Surrogate-model predictions

YH2(110) grown on Na3Sb(0001) | estimated r2SCAN+rVV10 (remark: this method failed a lab check: work of separation) | work of separation 0.81 J/m²
NiS(02-21) grown on BiInO3(010) | estimated r2SCAN+rVV10 (remark: this method failed a lab check: work of separation) | work of separation 0.93 J/m²
P-62m TaN(10-10) on I41md NbP(101) | estimated r2SCAN+rVV10 | work of separation 3.3 J/m²
MoSi2(101) grown on Co2B(101) | estimated r2SCAN+rVV10 | work of separation 4.05 J/m²
Nb(100) grown on V3S(100) | estimated r2SCAN+rVV10 | work of separation 4.62 J/m²
hexagonal NbN(10-10) grown on hexagonal Co(10-10) | estimated r2SCAN+rVV10 | work of separation 2.8 J/m²
Ni(111) grown on CoGa(110) | estimated r2SCAN+rVV10 | work of separation 3.93 J/m²
AuZn(110) grown on Pt(110) | estimated r2SCAN+rVV10 | work of separation 3.96 J/m²
P4/nmm HfSiS(001) on P4/nmm BaHI(001) | estimated r2SCAN+rVV10 (remark: this method failed a lab check: work of separation) | work of separation 0.21 J/m²
HfSiO4(101) grown on Se(10-10) | estimated r2SCAN+rVV10 | work of separation 0.56 J/m²
TlBr(110) grown on SiO2(110) [I-42d] | estimated r2SCAN+rVV10 | work of separation 1 J/m²
Pm-3m LuPd(110) on Pm-3m ZrRu(100) | estimated r2SCAN+rVV10 | work of separation 4.06 J/m²
Y3Ge5(010) grown on NbO(100) | estimated r2SCAN+rVV10 | work of separation 2.51 J/m²
HfRu(100) grown on NaBr(100) | estimated r2SCAN+rVV10 (remark: this method failed a lab check: work of separation) | work of separation 0.77 J/m²
CuAu(101) grown on FeB(210) | estimated r2SCAN+rVV10 | work of separation 2.53 J/m²
P4/mbm Hf3Ge2(100) on I-4 ZnGa2S4(100) | estimated r2SCAN+rVV10 (remark: this method failed a lab check: work of separation) | work of separation 2.47 J/m²
WC(10-10) grown on BaPdS2(010) | estimated r2SCAN+rVV10 (remark: this method failed a lab check: work of separation) | work of separation 1.01 J/m²
P3121 IrGe4(10-11) on P-3m1 SnS2(0001) | estimated r2SCAN+rVV10 (remark: this method failed a lab check: work of separation) | work of separation 0.37 J/m²
WC(11-20) grown on BiOI(001) | estimated r2SCAN+rVV10 (remark: this method failed a lab check: work of separation) | work of separation 0.72 J/m²
Cmce CoGe2(111) on P63/mmc Ru(10-11) | estimated r2SCAN+rVV10 | work of separation 3.85 J/m²
Sb(01-15) grown on CaAgP(10-10) | estimated r2SCAN+rVV10 (remark: this method failed a lab check: work of separation) | work of separation 1.1 J/m²
Ni(111)/VN(001) interface | estimated r2SCAN+rVV10 (remark: this method has passed no lab check, and failed one on pairs that react) | work of separation 2.84 J/m²
Zr(0001) grown on PrB6(111) | estimated r2SCAN+rVV10 | work of separation 3.31 J/m²
Ca(111) on AlF3(11−20) (rhombohedral trifluoride structure) | estimated r2SCAN+rVV10 (remark: this method failed a lab check: a work of adhesion's change between two substrates) | work of separation 0.89 J/m²
TaNi2(001) grown on Zr5Te6(11-20) | estimated r2SCAN+rVV10 | work of separation 2.85 J/m²
Ni2Ge(101) grown on Mg2Ge(111) | estimated r2SCAN+rVV10 (remark: this method failed a lab check: work of separation) | work of separation 1.77 J/m²
Pm-3m TiIr3(110) on Fm-3m InTe(111) | estimated r2SCAN+rVV10 | work of separation 2.69 J/m²
TiAl3(112) grown on TiRe(100) | estimated r2SCAN+rVV10 | work of separation 4.56 J/m²
Cr3Si(100) grown on ScGe(111) | estimated r2SCAN+rVV10 | work of separation 3.16 J/m²
TiPtGe(110) grown on cubic GeTe(110) | estimated r2SCAN+rVV10 | work of separation 1.94 J/m²
Nb(110) on IrSi(011) (MnP structure) | estimated r2SCAN+rVV10 (remark: this method has passed no lab check, and failed one on pairs that react) | work of separation 4.2 J/m²
Pb(001)/V2C(110) interface | estimated r2SCAN+rVV10 (remark: this method has passed no lab check, and failed one on pairs that react) | work of separation 2.08 J/m²